Estimates for ideal, clean interfaces

compound  functional  work of separation [J/m^2]
R-3m Sr3P2O8(01-12)/Cmcm Gd3NbO7(100) stack  ML-estimated r2SCAN+rVV10  1.91
P2/c ScTaO4(110)/Pnma GdGaO3(100) stack  ML-estimated r2SCAN+rVV10  2.14